1. tetragonal ThAl$_{14}$Fe$_{3}$Au$_{2}$ (space group I4/m): ML-r2SCAN dip reflectance 54 %
2. NiGeO (space group P21/c): ML-r2SCAN energy advantage of parallel spin alignment over the best alternative arrangement -4 meV per magnetic atom
3. tetragonal VRh$_{4}$Pt$_{3}$ (space group I4/mmm): ML-r2SCAN resistivity × MFP along the best axis 8 ×10⁻¹⁶ Ω m²
4. monoclinic Ag$_{2}$NiCeF$_{8}$ (space group C2/m): ML-r2SCAN shifted to the HSE06 gap optical constant n at 589 nm 2.0
5. monoclinic Yb$_{2}$Te$_{4}$O$_{11}$ (space group C2/c): ML-r2SCAN shifted to the HSE06 gap long-wavelength Δn 0.13
6. rhombohedral Tb$_{2}$Co$_{18}$Sn$_{3}$Sb (space group R$\bar{3}$m): ML-r2SCAN (remark: 4f moments left out) largest atomic magnetic moment 2.0 Bohr magnetons
7. GaAs$_{1-x}$Sb$_{x}$ (x = 0.6875)/Cd$_{0.75}$Mg$_{0.25}$Se$_{0.9375}$Te$_{0.0625}$ interface, pseudomorphic on ZnTe(001): ML-HSE06 + spin-orbit coupling estimated band gap of the first layer 0.40 eV
8. orthorhombic Mn$_{5}$Co$_{6}$Ga (space group Cmmm): ML-r2SCAN charge-current spin polarization P$_{j}$ 82 %
9. hexagonal TiNbSn$_{2}$Sb$_{2}$ (space group P6$_{3}$/mmc): ML-r2SCAN electronic density of states N(E$_{F}$) with SO coupling 0.47 per eV per atom
10. LaGa2 (space group Imma): ML-r2SCAN interband imaginary permittivity ε″ at 5 eV 9
11. triclinic Ba$_{2}$NaVNiF$_{11}$ (space group P$\bar{1}$): ML-r2SCAN+U shifted to the HSE06 gap direct optical absorption coefficient α at λ = 589 nm 0 per μm
12. trigonal SrLuIO$_{6}$ (space group P$\bar{3}$1c): ML-r2SCAN vibrational contribution to the free energy at 100 K 64 meV atom⁻¹